Surrogate-model predictions

When TaGe$_2$(10$\bar{1}$1) [P6$_2$22] with a NiAl(110) [Pm$\bar{3}$m] overlayer is calculated with ML-estimated r2SCAN+rVV10, the ideal work of separation (W$_{sep}$) is 2.56 J/m2.

We ran ML-estimated r2SCAN+rVV10 on SrMg(110) [Pm$\bar{3}$m] with a Zr$_5$Al$_3$C(10$\bar{1}$1) [P6$_3$/mcm] overlayer and found that its ideal work of separation (W$_{sep}$) is 1.81 J/m2.

When TaB(111) [Cmcm] with a Ca(100) [Fm$\bar{3}$m] overlayer is calculated with ML-estimated r2SCAN+rVV10, the ideal work of separation (W$_{sep}$) is 2.11 J/m2.

We ran ML-estimated r2SCAN+rVV10 on YRh$_2$(110) [Fd$\bar{3}$m] with an IrGe$_4$(0001) [P3$_1$21] overlayer and found that its ideal work of separation (W$_{sep}$) is 3.54 J/m2.

When FeAs$_2$(010) [Pnnm] with a Nb$_2$C(100) [Pnma] overlayer is calculated with ML-estimated r2SCAN+rVV10 (remark: this method failed a lab check: work of separation), the ideal work of separation (W$_{sep}$) is 2.68 J/m2.

When Sn(100) [I4$_1$/amd] with a Pd$_2$B(101) [Pnnm] overlayer is calculated with ML-estimated r2SCAN+rVV10, the ideal work of separation (W$_{sep}$) is 2.04 J/m2.

When Co$_2$FeAl(111) [Fm$\bar{3}$m] with a Ti$_2$O(0001) [P$\bar{3}$m1] overlayer is calculated with ML-estimated r2SCAN+rVV10, the ideal work of separation (W$_{sep}$) is 5.47 J/m2.

We ran ML-estimated r2SCAN+rVV10 on BaMg$_2$Bi$_2$(0001) [P$\bar{3}$m1] with a TiGe$_2$(010) [Fddd] overlayer (remark: this method failed a lab check: work of separation) and found that its ideal work of separation (W$_{sep}$) is 1.25 J/m2.

We ran ML-estimated r2SCAN+rVV10 on Fm-3m Ag(111) on Pm-3m SrHg(110) and found that its ideal work of separation (W$_{sep}$) is 1.66 J/m2.

When PbF$_2$(111) [Fm$\bar{3}$m] with a Co$_2$Si(001) [Pnma] overlayer is calculated with ML-estimated r2SCAN+rVV10 (remark: this method failed a lab check: work of separation), the ideal work of separation (W$_{sep}$) is 0.85 J/m2.

We ran ML-estimated r2SCAN+rVV10 on TiAl$_3$(001) [I4/mmm] with a Gd$_2$BiO$_2$(101) [I4/mmm] overlayer and found that its ideal work of separation (W$_{sep}$) is 1.76 J/m2.

We ran ML-estimated r2SCAN+rVV10 on NdCd(111) [Pm$\bar{3}$m] with a LaMg$_2$(111) [Fd$\bar{3}$m] overlayer and found that its ideal work of separation (W$_{sep}$) is 1.8 J/m2.